Calculated results with some random noise added

Formula  Symmetry  System  Theory  Remark  Result
ordered Hf0.5Zr0.5O2  Pc, #7  Al_Hf–C_O complex, modeled as an ordered alloy  approximate HSE06  -  binding energy of the complex (neutral pair from neutral constituents, > 0 is attractive) 3.52 eV
corundum (Al2O3)  -  F_O–Ge_Al complex  approximate HSE06  some electrons of F_O–Ge_Al(-3) may be the host's own  (0/3−) thermodynamic transition level above the valence band edge 7.14 eV
β-Ga2O3  -  V_Ga defect  approximate HSE06  v_Ga(+1) can rearrange into a lower defect; the host may rearrange around v_Ga(+1); v_Ga can rearrange into a lower defect  (+/−) thermodynamic transition level above the valence band edge 1.97 eV
alpha-quartz GeO2  P3121  Si on Ge's site next to a vacancy of O  approximate HSE06  Si_Ge–v_O(+2) may not be converged  binding energy of the complex (Fermi level at the host's own trapped hole's level, > 0 is attractive) -0.48 eV